crystal, space group, case, theory, remark, result
Sr7CoPa16O48, C2/m, -, ML-r²SCAN+U, -, ΔHf -3.73 eV per atom
Cr14Fe4SiGe3, P2/m, (100) surface, an ML model of the study of adsorption in HSE06 (starting from r²SCAN's structures), -, HSE06 ΔE_ads(C) 1.55 eV
CuAl2Cr3Se8, R3m, -, ML-r2SCAN, -, ion-clamped dielectric constant 10.1
Hf3TiV8, P3m1, -, ML-r2SCAN, -, unscreened plasma frequency 2.39 eV
Ag6CoF12, P-1, -, ML-r²SCAN+U, -, predicted band gap 0.00 eV
Cu3Au(111)/TiB(210) interface, -, -, ML-r²SCAN+rVV10, this method failed a lab check, interfacial cleavage energy 3.37 J m⁻²
amorphous Ge20As18Te51Se11, -, -, ML-r²SCAN+D3, a learned potential made the glass, predicted Eg excluding tail states 1.07 eV
Fe47P53 glass, -, -, ML-r2SCAN, a learned potential made the glass, formation energy per atom -0.18 eV per atom
Sr2LaO3, R-3m, -, ML-HSE06, -, predicted band gap 0.00 eV
PbO3, Aea2, at 300 K, ML-r2SCAN, -, lattice thermal conductivity κl in the absence of isotopic disorder 3.16 W/m·K
57ZnO-36HfO2-7SnO2 glass (mol%), -, -, ML-r²SCAN+rVV10, a learned potential made the glass, formation energy per atom -2.51 eV per atom
amorphous SiO2/HfO2 stack with an oxide layer whose cations are 50% calcium and 50% praseodymium, -, -, ML-r2SCAN, a learned potential made the glass; this method failed a lab check; the HfO2 is largely crystalline, Vt shift -0.777 V
La0.48Y0.38Sr0.14O0.73N0.467 glass, -, -, ML-r²SCAN+rVV10, a learned potential made the glass, material density 5.45 g/cm³
BaSrBiAs4S, C2/m, "neutral V(Bi) center, Bi-rich", ML-r²SCAN+rVV10, -, formation energy 1.04 eV
MoTe2(0001) [P63/mmc]/CuBS2(110) [I-42d] heterointerface, -, -, ML-r²SCAN+rVV10 with HSE06 band edges, -, valence band offset (MoTe2 relative to CuBS2) 0.97 eV
Ti26H36Cl2Nb4O6, P-1, -, ML-HSE06, -, predicted band gap 0.00 eV